A fitted model's guesses (not simulated directly)

In0.125Ga0.875N/AlN on In0.1875Ga0.8125N(0001)
functional: ML-HSE06 with spin–orbit coupling
remark: this method failed a lab check
conduction-band offset (AlN minus In0.125Ga0.875N): 1.57 eV

interface of AlSb with InxAl1−xAs (x = 0.0625) on a (001) InP substrate
functional: ML-HSE06 with spin–orbit coupling
remark: this method failed a lab check
conduction-band offset (In0.0625Al0.9375As minus AlSb): -0.21 eV

interface of AlAs1−xSbx (x = 0.875) with AlAs1−xSbx (x = 0.8125) on a (001) GaSb substrate
functional: ML-HSE06 with spin–orbit coupling
remark: this method failed a lab check
conduction-band offset (AlAs0.1875Sb0.8125 minus AlAs0.125Sb0.875): -0.06 eV

interface of InxGa1−xAs (x = 0.4375) with InxGa1−xSb (x = 0.0625) on a (001) GaSb substrate
functional: ML-HSE06 with spin–orbit coupling
remark: this method failed a lab check
conduction-band offset (In0.0625Ga0.9375Sb minus In0.4375Ga0.5625As): 0.76 eV

interface of In0.375Al0.625As0.375P0.625 with AlAs1−xPx (x = 0.5) on a (110) Ge substrate
functional: ML-HSE06 with spin–orbit coupling
remark: this method failed a lab check
conduction-band offset (AlAs0.5P0.5 minus In0.375Al0.625As0.375P0.625): -0.12 eV

interface of InxGa1−xAs (x = 0.625) with CdxMg1−xS (x = 0.5625) on a (001) InAs substrate
functional: ML-HSE06 with spin–orbit coupling
remark: this method failed a lab check
conduction-band offset (Cd0.5625Mg0.4375S minus In0.625Ga0.375As): 0.75 eV

In0.5625Ga0.4375Sb/In0.4375Al0.5625Sb on GaSb(110)
functional: ML-HSE06 with spin–orbit coupling
remark: this method failed a lab check
conduction-band offset (In0.4375Al0.5625Sb minus In0.5625Ga0.4375Sb): 0.41 eV

interface of Hg0.0625Mg0.9375Se0.625Te0.375 with In0.625Ga0.375As0.5P0.5 on a (001) GaAs substrate
functional: ML-HSE06 with spin–orbit coupling
remark: this method failed a lab check
conduction-band offset (In0.625Ga0.375As0.5P0.5 minus Hg0.0625Mg0.9375Se0.625Te0.375): -0.49 eV

interface of InxGa1−xP (x = 0.5625) with AlAs on a (110) Si0.25Ge0.75 substrate
functional: ML-HSE06 with spin–orbit coupling
remark: this method failed a lab check
conduction-band offset (AlAs minus In0.5625Ga0.4375P): -0.10 eV

In0.3125Ga0.6875As0.6875P0.3125/In0.4375Al0.5625As on GaAs(001)
functional: ML-HSE06 with spin–orbit coupling
remark: this method failed a lab check
conduction-band offset (In0.4375Al0.5625As minus In0.3125Ga0.6875As0.6875P0.3125): 0.31 eV

interface of In0.125Al0.625Ga0.25N with InxGa1−xN (x = 0.0625) on a (0001) Al0.1875Ga0.8125N substrate
functional: ML-HSE06 with spin–orbit coupling
remark: this method failed a lab check
conduction-band offset (In0.0625Ga0.9375N minus In0.125Al0.625Ga0.25N): -0.49 eV

interface of In0.4375Al0.1875Ga0.375As0.625P0.375 with Al0.1875Ga0.8125As0.0625P0.9375 on a (001) GaAs substrate
functional: ML-HSE06 with spin–orbit coupling
remark: this method failed a lab check
conduction-band offset (Al0.1875Ga0.8125As0.0625P0.9375 minus In0.4375Al0.1875Ga0.375As0.625P0.375): 0.00 eV